Surrogate-model predictions

Q: What does surrogate HSE06 give for a complex of one Mn atom in an interstitial position and one Hf atom in place of a host In atom at nearest-neighbour separation in bixbyite In2O3?
A: The defect-pair binding energy for Hf_In(+1) + Mn_i(+2) → Hf_In–Mn_i(+3) is -0.74 eV.

Q: What does estimated HSE06 give for a vacancy of O next to interstitial Cr in quartz-type GeO2 (remark: shallow levels aren't counted)?
A: The position of the +1/0 level above the VBM is 4.23 eV.

Task: estimate the ML-predicted HSE06 result for N at a site normally held by C in the first coordination shell of a single S atom replacing Si in 4H-SiC (remark: shallow levels aren't counted).
Answer: transition level for +1/0 relative to the VBM 2.92 eV

Task: estimate the estimated HSE06 result for an interstitial Cu atom immediately neighbouring In substituting for Zn in zinc-blende ZnSe [F-43m].
Answer: complex binding energy for total charge 0 0.64 eV

Task: estimate the surrogate HSE06 result for the 1NN complex of O at a site normally held by As with the F-on-As substitution in zinc-blende GaAs [F-43m].
Answer: fixed-charge binding energy for F_As(0) + O_As(-1) → F_As–O_As(-1) 0.91 eV

Q: What does estimated r2SCAN give for interstitial Al atoms carrying total charge -1 in HfO2 (monoclinic)?
A: The rate-limiting migration barrier is 2.14 eV.

Q: What does ML-predicted HSE06 give for a complex of I replacing a N atom and Ti replacing an Al atom in wurtzite AlN?
A: The binding energy (positive if they attract) (Fermi level at the valence band's top) is -0.85 eV.

Q: What does surrogate HSE06 give for the Cu_i defect and interstitial C side by side in α-Al2O3 (remark: shallow levels aren't counted)?
A: The transition level below conduction band (0/-1) is 3.08 eV.

Task: estimate the ML-estimated HSE06 result for P on Ga's site next to Sn on In's site in InGaZnO4 [P2/m] (an ordered alloy).
Answer: energy gain upon P_Ga(+2) + Sn_In(+1) → P_Ga–Sn_In(+3) -0.58 eV

Q: What does ML-estimated HSE06 give for the nearest-neighbour configuration of As substituting for Si and the Cd_Si substitutional defect in α-quartz SiO2?
A: The binding energy (positive if they attract) (As_Si(+1) + Cd_Si(-1) → As_Si–Cd_Si(0)) is 1.56 eV.

Q: What does ML-r2SCAN give for interstitial antimony diffusion in CdTe [F-43m] (zinc-blende, charge +3)?
A: The energy barrier for diffusion (excluding formation) is 0.99 eV.

Task: estimate the estimated HSE06 result for the Ta_Si-Zr_Si pair in beta-Si3N4.
Answer: energy lowering upon pairing, Ta_Si(-1) + Zr_Si(-2) → Ta_Si–Zr_Si(-3) 0.29 eV

Q: What does ML-estimated HSE06 give for the S_O-C_i complex in monoclinic ZrO2 [P21/c]?
A: The pair binding energy (S_O(0) + C_i(-2) → S_O–C_i(-2)) is 0.37 eV.

Q: What does ML-HSE06 give for the N interstitial in the +1 charge state in Y2O3 [Ia-3] (bixbyite)?
A: The migration energy is 1.83 eV.

Task: estimate the ML-estimated HSE06 result for Zn substituting for B immediately neighbouring the Cu interstitial in cubic BN (remark: shallow levels aren't counted).
Answer: energy of the +1/0 transition above the valence band top 2.06 eV

Q: What does ML-HSE06 give for Te on O moving with a neighbouring V_O with charge +2 in hafnon, HfSiO4?
A: The migration energy is 3.43 eV.

Task: estimate the ML-HSE06 result for the nearest-neighbour pair of a single In atom replacing Hf and a single Al atom replacing Zr in Hf0.5Zr0.5O2 in hafnia's polar orthorhombic form, with Hf and Zr in alternate (001) planes (remark: shallow levels aren't counted).
Answer: +1/0 level below the conduction band minimum 5.04 eV

Q: What does ML-HSE06 give for Ca on La's site next to interstitial C in rhombohedral LaAlO3 [R-3c] (remark: shallow levels aren't counted)?
A: The thermodynamic -1/-2 level above the valence band is 4.15 eV.

Task: estimate the surrogate HSE06 result for Na substituting for Zn beside F in place of one S atom in zinc-blende ZnS (remark: shallow levels aren't counted).
Answer: ε(0/-2) − E_V 3.14 eV

Task: estimate the ML-HSE06 result for Na substituting for Cu paired with Ti at a Cu site in cuprite Cu2O.
Answer: pair binding energy (Na_Cu(0) + Ti_Cu(0) → Na_Cu–Ti_Cu(0)) 0.17 eV

Q: What does ML-estimated HSE06 give for the Ag_In-Mg_In complex in zinc-blende InP [F-43m]?
A: The binding energy with the Fermi level at the valence band's top is 0.24 eV.

Task: estimate the ML-estimated HSE06 result for substitutional Nb on the Si site next to substitutional Zn on the Si site in diamond cubic Si.
Answer: binding energy for E_F pinned at the conduction band's bottom 1.29 eV

Task: estimate the ML-HSE06 result for the P_N-Be_i complex in Si2N2O [Cmc21] (remark: shallow levels aren't counted).
Answer: +2/0 thermodynamic level (from VBM) 3.59 eV

Task: estimate the ML-predicted HSE06 result for the nearest-neighbour pair of the N_C substitutional defect and O occupying one C site in C [Fd-3m].
Answer: energy lowering upon pairing, N_C(0) + O_C(-1) → N_C–O_C(-1) 4.43 eV

Q: What does ML-estimated HSE06 give for substitutional Ag on the Ga sublattice next to La replacing a Ga atom in beta-Ga2O3?
A: The binding energy of the pair in charge state 0 is 0.32 eV.

Task: estimate the ML-estimated HSE06 result for a vacancy on the La sublattice and Nb at a site normally held by La on neighbouring sites in hexagonal La2O3.
Answer: binding energy at E_F = the conduction band's bottom -0.27 eV

Task: estimate the ML-HSE06 result for the C_Ge-Hf_Ge complex in diamond-cubic Ge.
Answer: binding energy (Fermi level at mid-gap) 0.63 eV

Q: What does estimated HSE06 give for F on O's site next to I on O's site in fluorite CeO2 (remark: shallow levels aren't counted)?
A: The transition level above valence band (+8/+6) is 0.12 eV.

Q: What does surrogate r2SCAN give for substitutional Mo on the Ag sublattice diffusing with a Ag vacancy in fcc Ag?
A: The migration energy is 0.71 eV.

Task: estimate the estimated HSE06 result for substitutional I on the O sublattice paired with substitutional Mo on the Sc sublattice in bixbyite Sc2O3 (remark: shallow levels aren't counted).
Answer: ε(0/-1) referenced to the valence band edge 4.84 eV

Task: estimate the surrogate HSE06 result for an indium atom occupying a gallium site next to zinc in place of one gallium atom in zinc-blende GaP.
Answer: binding energy (positive if they attract) (Fermi level at mid-gap) 0.01 eV

Task: estimate the ML-estimated HSE06 result for substitutional silicon on the gallium sublattice paired with interstitial copper in wurtzite GaN (remark: shallow levels aren't counted).
Answer: transition level below conduction band (+3/+2) 3.18 eV